These calculated values have been blurred a little, so none is exact.

Property: hole barrier; system: K2PtS2 (011) contacted by MgB2 (10-10) (remark: this method failed a lab check: a barrier's change between two metals on one substrate); approximate r2SCAN+rVV10 with HSE06 band edges value: about 2.32 eV.
Approximate HSE predicts the segregation energy (from the interior of Ge) for interstitial F at the Ge/Si(111) interface (1.95×10¹⁴ per cm²) (remark: another sort of site lies lower) to be about 0.0 eV.
Q: What is the approximate HSE migration barrier (within the (0 0 1) plane) for interstitial antimony diffusion in wurtzite beryllium oxide (q=-1)? A: 0.99 eV.
Evaluating the upper bound on the migration barrier (in all three dimensions) for P migration by the interstitial mechanism in La2O3 (P-3m1, hexagonal, charge -1) with approximate r²SCAN gives 1.89 eV.
With approximate r²SCAN, the migration barrier (along [0 1 0]) for interstitial manganese diffusion in ordered crystalline IGZO (q=+3, unpaired electrons: 4) (remark: In r2SCAN a form with the displaced host atom further from the guest, or the host further rearranged, lies up to 0.1 eV below the lowest compact form) is about 1.62 eV.
